Co4Ni7Pd (#2) was studied in ML-r²SCAN, where its electronic density of states at the Fermi level N(E_F) equals 0.86 per eV per atom.